Estimates, from a fitted model

# ML-estimated band gap E_g [eV]; ML-estimated θ_D [K]; ML-estimated bulk modulus B [gigapascals]; ML-estimated enthalpy of formation from the elements [eV/atom]; ML-estimated high-frequency permittivity
Cs0.97K0.03ZnTiF6, 3.28, 300, 44.7, -3.2, 2.1
V2Zn3Se8, 1.23, 210, 32.5, -0.69, 7.6
Ca2Nb4S4O19, 3.33, 400, 51, -2.3, 3.8
CoSb2WO7, 2.32, 300, 68, -1.7, 5.0
Mg2CoPd0.01Pt0.99O6, 1.56, 480, 162, -1.8, 5.7
Gd2TiMnO6, 2.10, 450, 161, -3.3, 4.8
Cs4CuNCl3O12, 2.97, 180, 18.9, -0.9, 2.5
InCuCl2O, 2.24, 210, 34.3, -1.2, 4.1